Values estimated by a neural network for known or invented materials:

ML-DFT-r2SCAN gives I dissolved in Cu at 450 K a free energy of segregation to grain boundaries of -1.3 eV.
ML-DFT-r2SCAN gives Hf dissolved in Al at 700 K a free energy of segregation to grain boundaries of -0.3 eV.